Surrogate-model predictions

Fd-3m MgAl2O4(100) on Fd-3m CoAl2O4(100) by ML-estimated r²SCAN+rVV10 -> ideal work of separation (W$_{sep}$) 6.08 J/m2
HfO$_{2}$ (001) [Pbca]/CdAs$_{2}$O$_{6}$ (10$\bar{1}$0) by ML-estimated r²SCAN+rVV10 -> ideal work of separation (W$_{sep}$) 2.82 J/m2
Ti$_{2}$AlN (0001)/Tm (10$\bar{1}$0) by ML-estimated r²SCAN+rVV10 -> ideal work of separation (W$_{sep}$) 3.17 J/m2
V$_{2}$B$_{3}$ (010)/Cu$_{2}$CdGeTe$_{4}$ (001) by ML-estimated r²SCAN+rVV10 (remark: this method failed a lab check: work of separation) -> ideal work of separation (W$_{sep}$) 2.13 J/m2
TaN-ended TaN (10$\bar{1}$1) (tungsten carbide structure)–Sr (001) interface by ML-estimated r²SCAN+rVV10 (remark: this method has passed no lab check, and failed one on pairs that react) -> separation work 1.96 J/m2
LiZn (110)/CrB$_{4}$ (100) by ML-estimated r²SCAN+rVV10 -> ideal work of separation (W$_{sep}$) 3.09 J/m2
Fm-3m Co(111) on F-43m SiC(100) by ML-estimated r²SCAN+rVV10 (remark: this method failed a lab check: work of separation) -> ideal work of separation (W$_{sep}$) 5.61 J/m2
YGe$_{3}$ (001)/trigonal La$_{2}$O$_{3}$ (0001) by ML-estimated r²SCAN+rVV10 (remark: this method failed a lab check: work of separation) -> ideal work of separation (W$_{sep}$) 1.09 J/m2
Cmcm TiSi2(001) on Fm-3m Co(111) by ML-estimated r²SCAN+rVV10 -> ideal work of separation (W$_{sep}$) 3.98 J/m2
Na (110)/KAs (001) by ML-estimated r²SCAN+rVV10 (remark: this method failed a lab check: work of separation) -> ideal work of separation (W$_{sep}$) 0.27 J/m2
Al$_{2}$SiO$_{5}$ (001) (andalusite type)–Pb (001) interface by ML-estimated r²SCAN+rVV10 (remark: this method failed a lab check: a work of adhesion's change between two substrates) -> separation work 0.43 J/m2
LiPd (0001)/SmRh (110) by ML-estimated r²SCAN+rVV10 -> ideal work of separation (W$_{sep}$) 2.85 J/m2
R-3m Sr3V2O8(0001) on F-43m GaP(110) by ML-estimated r²SCAN+rVV10 -> ideal work of separation (W$_{sep}$) 0.43 J/m2
HoTl (110)/ZrB$_{12}$ (110) by ML-estimated r²SCAN+rVV10 -> ideal work of separation (W$_{sep}$) 3.17 J/m2
Li$_{2}$CO$_{3}$ (001) (zabuyelite type)–Cu (001) interface by ML-estimated r²SCAN+rVV10 (remark: this method failed a lab check: a work of adhesion's change between two substrates) -> separation work 0.48 J/m2
CaPdF$_{6}$ (01$\bar{1}$2)/YCuO$_{2}$ (10$\bar{1}$0) by ML-estimated r²SCAN+rVV10 -> ideal work of separation (W$_{sep}$) 1.11 J/m2
MoN (10$\bar{1}$0)/PdGe (011) by ML-estimated r²SCAN+rVV10 -> ideal work of separation (W$_{sep}$) 1.97 J/m2
Pb (110)/Pd$_{2}$B (101) by ML-estimated r²SCAN+rVV10 -> ideal work of separation (W$_{sep}$) 2 J/m2
PdSi (011)/ZrSi$_{2}$ (010) by ML-estimated r²SCAN+rVV10 -> ideal work of separation (W$_{sep}$) 3.02 J/m2
NbRh$_{3}$ (100)/Ba$_{3}$As$_{2}$O$_{8}$ (01$\bar{1}$2) by ML-estimated r²SCAN+rVV10 (remark: this method failed a lab check: work of separation) -> ideal work of separation (W$_{sep}$) 1.09 J/m2
Sb$_{2}$S$_{3}$ (100)/LaRhO$_{3}$ (100) by ML-estimated r²SCAN+rVV10 -> ideal work of separation (W$_{sep}$) 1.05 J/m2
NbC (001) (rock salt type)–CuPd (110) interface by ML-estimated r²SCAN+rVV10 (remark: this method has passed no lab check, and failed one on pairs that react) -> separation work 2.68 J/m2
P63/mmc Hf(10-10) on C2/m Ni3Sn4(20-1) by ML-estimated r²SCAN+rVV10 -> ideal work of separation (W$_{sep}$) 3.3 J/m2
ZrSiSe (001)/SrF$_{2}$ (111) by ML-estimated r²SCAN+rVV10 (remark: this method failed a lab check: work of separation) -> ideal work of separation (W$_{sep}$) 0.32 J/m2
Sc$_{2}$C (01$\bar{1}$1)/PrMg$_{2}$ (110) by ML-estimated r²SCAN+rVV10 -> ideal work of separation (W$_{sep}$) 1.84 J/m2
RuB$_{2}$ (100)/Ar (111) by ML-estimated r²SCAN+rVV10 (remark: this method failed a lab check: work of separation) -> ideal work of separation (W$_{sep}$) 0.21 J/m2
P42/mnm CoGa3(001) on P63/mmc WS2(0001) by ML-estimated r²SCAN+rVV10 (remark: this method failed a lab check: work of separation) -> ideal work of separation (W$_{sep}$) 0.76 J/m2
SrPd$_{5}$ (10$\bar{1}$0)/Cu$_{3}$Sn (021) by ML-estimated r²SCAN+rVV10 -> ideal work of separation (W$_{sep}$) 3.12 J/m2
TaB (111)/ScGe$_{2}$ (010) by ML-estimated r²SCAN+rVV10 -> ideal work of separation (W$_{sep}$) 3.38 J/m2
YB$_{2}$ (10$\bar{1}$1) (aluminium diboride type)–Co (0001) interface by ML-estimated r²SCAN+rVV10 (remark: this method has passed no lab check, and failed one on pairs that react) -> separation work 3.29 J/m2
DyH$_{2}$ (111)/PbTi$_{3}$O$_{7}$ (001) by ML-estimated r²SCAN+rVV10 (remark: this method failed a lab check: work of separation) -> ideal work of separation (W$_{sep}$) 2.19 J/m2
P-31c Ti3O(0001) on Fddd TiGe2(001) by ML-estimated r²SCAN+rVV10 -> ideal work of separation (W$_{sep}$) 4.43 J/m2